These calculated values have been blurred a little, so none is exact

## bixbyite In2O3, Ru diffusing interstitially, 2+ charge state
approximate HSE06 results
remark: At the highest saddle the closed shell isn't the lowest electronic state; If the spin changes on the way, to 2 unpaired electrons, the barrier in r2SCAN could be as low as 2.16 eV
3D migration energy barrier Em: 3.09 eV

## α-quartz GeO2, W diffusing interstitially, 2+ charge state
approximate HSE06 results
remark: r2SCAN's barrier changed by +0.51 eV from the smaller supercell to the larger, so it may not be converged in the cell's size; In r2SCAN a form with the displaced host atom further from the guest, or the host further rearranged, lies up to 0.1 eV below the lowest compact form
migration barrier Em in the [0 0 1] direction: 1.98 eV

## anatase O2Ti, Sb diffusing interstitially, 5+ charge state
approximate r2SCAN results
remark: In r2SCAN a form with the displaced host atom further from the guest, or the host further rearranged, lies up to 0.4 eV below the lowest compact form
3D migration energy barrier Em: 1.53 eV